Machine-learning estimates, not calculations

F on O's site next to Ga on O's site in β-Ga2O3 (space group C2/m) was studied in ML-predicted hybrid DFT (HSE06), where its binding energy (positive if they attract) (F_O(+1) + Ga_O(+1) → F_O–Ga_O(+2)) equals -0.02 eV.
Within estimated hybrid DFT (HSE06), the B_Si-As_O complex in hafnon (HfO4Si) is found to have a binding energy (positive if they attract) (Fermi level at the conduction band's bottom) of -0.05 eV.
The V_Al-Se_O complex in sapphire (Al2O3) was studied in ML-estimated hybrid DFT (HSE06), where its binding energy (positive if they attract) (Fermi level at the valence band's top) equals 5.01 eV.
The Ta_W-Li_W complex in 2H-Se2W was studied in ML-predicted hybrid DFT (HSE06), where its binding energy (positive if they attract) (Li_W(0) + Ta_W(-1) → Li_W–Ta_W(-1)) equals 0.35 eV.
Within ML-estimated hybrid DFT (HSE06), the Sn_C-Ga_C complex in cubic diamond (C) is found to have a binding energy (positive if they attract) (Fermi level at the valence band's top) of 3.21 eV.
Within estimated hybrid DFT (HSE06), the V_Si-V_Si complex in zircon (O4SiZr) is found to have a binding energy (positive if they attract) (v_Si(-4) + v_Si(-4) → v_Si–v_Si(-8)) of -2.84 eV.
Within ML-hybrid DFT (HSE06), the V_Si-Sc_Si complex in α-quartz O2Si is found to have a binding energy (positive if they attract) (Sc_Si(0) + v_Si(0) → Sc_Si–v_Si(0)) of 2.88 eV.
The Y_Hf-Cu_Hf complex in monoclinic HfO2 was studied in estimated hybrid DFT (HSE06), where its binding energy (positive if they attract) (Cu_Hf(-2) + Y_Hf(-1) → Cu_Hf–Y_Hf(-3)) equals -0.11 eV.
The Mg_C-Be_Si complex in 4H-CSi was studied in ML-predicted hybrid DFT (HSE06), where its binding energy (positive if they attract) (Fermi level at mid-gap) equals 2.13 eV.
Within estimated hybrid DFT (HSE06), the V_N-Fe_Al complex in wurtzite AlN is found to have a binding energy (positive if they attract) (Fe_Al(0) + v_N(+3) → Fe_Al–v_N(+3)) of 0.33 eV.
Within ML-estimated hybrid DFT (HSE06), Mg on W's site next to Zn on W's site in 2H-WS2 (space group P63/mmc) is found to have a binding energy (positive if they attract) (Mg_W(0) + Zn_W(0) → Mg_W–Zn_W(0)) of 1.2 eV.
Within ML-estimated hybrid DFT (HSE06), the S_O-Mg_Sc complex in cubic O3Sc2 is found to have a binding energy (positive if they attract) (between neutral defects) of 1.69 eV.